Machine-learning estimates, not calculations

{"formula": "Al(100) [Fm-3m] on a CoF2(100) [P42/mnm] substrate", "xc": "surrogate r²SCAN+rVV10", "remark": "this method failed a lab check: work of separation", "work of separation [J/m²]": 1.32}
{"formula": "Bi(0001) [R-3m] on a C(0001) [P63/mmc] substrate", "xc": "surrogate r²SCAN+rVV10", "work of separation [J/m²]": 0.33}
{"formula": "Ru(0001) [P63/mmc] on a V3Si(100) [Pm-3n] substrate", "xc": "surrogate r²SCAN+rVV10", "work of separation [J/m²]": 5.4}
{"formula": "Ti3O(0001) [P-31c] on a MoSe2(0001) [P63/mmc] substrate", "xc": "surrogate r²SCAN+rVV10", "remark": "this method failed a lab check: work of separation", "work of separation [J/m²]": 1.76}
{"formula": "TiAl(101)/MgF2(100)", "xc": "surrogate r²SCAN+rVV10", "remark": "this method failed a lab check: a work of adhesion's change between two substrates", "work of separation [J/m²]": 0.5}
{"formula": "Zr(0001) on IrO2(101) (rutile structure)", "xc": "surrogate r²SCAN+rVV10", "remark": "this method has passed no lab check, and failed one on pairs that react", "work of separation [J/m²]": 6.42}
{"formula": "YH2(111) [Fm-3m] on a Pd3S(111) [Cmcm] substrate", "xc": "surrogate r²SCAN+rVV10", "work of separation [J/m²]": 2.59}
{"formula": "Mg(0001) [P63/mmc] on a Na3P(0001) [P63/mmc] substrate", "xc": "surrogate r²SCAN+rVV10", "remark": "this method failed a lab check: work of separation", "work of separation [J/m²]": 0.45}